Rough figures, taken from calculations and perturbed at random.

The table lists the approximate hybrid DFT (HSE06) binding energy (positive if they attract) (Fermi level at mid-gap) for the F-C pair (F_i–C_i) in diamond cubic silicon as 1.92 eV.
The binding energy (positive if they attract) (Mg_Zn(0) + N_O(0) → Mg_Zn–N_O(0)) obtained with approximate hybrid DFT (HSE06) for the N-Mg pair (N_O–Mg_Zn) in zincite (zinc oxide) is about 0.1 eV.
Density functional theory with approximate PBE0 puts the binding energy (positive if they attract) (Ga_In(0) + v_In(0) → Ga_In–v_In(0)) for the vacancy-Ga pair (v_In–Ga_In) in bixbyite indium(III) oxide (Ia-3, No. 206) at about 0.88 eV.
Based on approximate hybrid DFT (HSE06), the binding energy (positive if they attract) (Fermi level at the valence band's top) for the vacancy-O pair (v_N–O_N) in c-boron nitride (remark: O_N–v_N can rearrange into a lower defect; v_N can rearrange into a lower defect) is estimated at -1.96 eV.
The approximate DFT (r2SCAN) binding energy (positive if they attract) (Li_Ga(0) + Li_Ga(0) → Li_Ga–Li_Ga(0)) for the Li-Li pair (Li_Ga–Li_Ga) in α-gallium nitride (remark: the host may rearrange around Li_Ga–Li_Ga(0)) is 0.83 eV.
Within the approximate PBE0 approximation, the binding energy (positive if they attract) (Sr_Hf(-2) + Y_Hf(-1) → Sr_Hf–Y_Hf(-3)) for Sr on Hf's site next to Y on Hf's site in HfO2 (Pca21) takes the value -0.25 eV.
Density functional theory with approximate DFT (r2SCAN) puts the binding energy (positive if they attract) (B_Si(-1) + Na_i(+1) → B_Si–Na_i(0)) for the Na-B pair (Na_i–B_Si) in diamond cubic silicon at 0.02 eV.
We report the approximate hybrid DFT (HSE06) binding energy (positive if they attract) (Ca_Y(-1) + Hf_Y(0) → Ca_Y–Hf_Y(-1)) for the Hf-Ca pair (Hf_Y–Ca_Y) in C-type yttria as about 0.3 eV.
According to approximate hybrid DFT (HSE06), the binding energy (positive if they attract) (In_Ga(0) + Si_As(-1) + h⁺ → In_Ga–Si_As(0)) for the Si-In pair (Si_As–In_Ga) in zinc blende gallium arsenide (F-43m, No. 216) (remark: In_Ga–Si_As(0) may not be converged) equals 0.3 eV.
